Estimates, from a fitted model

For each compound: ML-estimated volume per atom V₀ [Å³/atom]; ML-estimated formation enthalpy [eV atom⁻¹]
As2GeMgO | 19.46 -0.90
SrTeSe2 | 28.4 -1.12
Rb2NbS4 | 30.3 -1.26
Na2LiVO4 | 12.65 -2.38
O6PbSm2Sr [Pmc21, No. 26] | 14.75 -2.87
BaS6Si4Ti2 | 20.4 -1.15
ReAs0.96P0.04 | 15.85 -0.10
Rb4P6Te3O24 | 15.53 -2.12
Nb4S8Ti | 18.06 -1.36
MnSe1.95Te0.05O6 [P21/c, No. 14] | 13.82 -1.20
RbCoC2 | 21.1 0.13
Ce2ClEuO4 | 16.89 -3.60
CsHfInO4 | 16.83 -2.70
AgC6O5 | 12.72 -0.38
AuGaPr | 22.1 -0.78
AgF11NiZr2 | 14.71 -3.26
Cs2SCl6 | 29.6 -1.24
Y6CoAl7Fe2Si4 | 18.36 -0.67
Ce3I3O6Ta | 20.7 -3.07
Al4OSb4Zn | 24.9 -0.57
O10Sb5V | 15.33 -1.65
H8C16S12Br4N3 [P-1, No. 2] | 16.15 0.15
TlH10C6Cl4N2 | 13.42 -0.26
H6Sc4Te | 11.81 -0.84
NaHf12Cl25 | 23.0 -1.82
Pb2OS2Br2 | 26.0 -0.80
As2BaCa3H2O10 | 13.12 -2.45
CaLa2O15PtTb6 | 13.97 -3.42
C6FH6NO2S | 10.49 -0.30
messelite (Ca2Fe(PO4)2·2H2O) | 10.17 -2.27
As17H11O2 | 17.56 -0.03
Au5F3NiO7 | 13.26 -0.56